# Values estimated by a neural network for known or invented materials (not simulated directly)

When the (0001) surface of LiTl2ZnScTe4 [R3m] is calculated with ML-RPBE, the ΔE_ads(OH) at the RPBE level is 0.5 eV.
When CaCo2Sn2 (11-1) [C2/m] is calculated with ML-r2SCAN, the r²SCAN ΔE_ads(H) is -0.4 eV.
When CoIr4 (100) [I4/m] is calculated with ML-RPBE, the H adsorption energy (RPBE) is -0.4 eV.
We ran ML-r2SCAN on Ru11OsP4 (121) [P1] and found that its r²SCAN ΔE_ads(H) is -0.8 eV.
We ran ML-r2SCAN on Ca2Ir15Sn2 (0001) [R-3m] and found that its DFT-r2SCAN HCOO adsorption energy is -2.3 eV.
We ran an ML model of the study of adsorption in HSE06+D4 (starting from r2SCAN's structures) on the (10-11) surface of Y8CP3S4 [R-3m] and found that its HSE06+D4 adsorption energy of hydrogen is -0.9 eV.
When MnRu2 (001) [C2/m] is calculated with an ML model of the study of adsorption in HSE06 (starting from r2SCAN's structures), the energy of adsorption of OH from the Heyd–Scuseria–Ernzerhof (HSE06) functional is -0.5 eV.
When the (001) surface of KSrC3 [C2/m] is calculated with an ML model of the study of adsorption in HSE06+D4 (starting from r2SCAN's structures), the HSE06+D4 adsorption energy of sulfur is -0.9 eV.
We ran ML-r2SCAN on the (112) surface of RuNiSi4 [I41/amd] and found that its r²SCAN ΔE_ads(S) is -0.9 eV.
We ran an ML model of the study of adsorption in HSE06+D4 (starting from r2SCAN's structures) on the (010) surface of Ir2Co3Ge [Cmmm] and found that its H2O adsorption energy (HSE06+D4) is -0.5 eV.
When Zr6Pb2C3H4 (0001) [R-3m] is calculated with ML-r2SCAN, the r²SCAN ΔE_ads(N) is 0.6 eV.
We ran ML-r2SCAN on Ga5Hf6N10 (20-21) [P3m1] and found that its DFT-r2SCAN HCOO adsorption energy is -3.0 eV.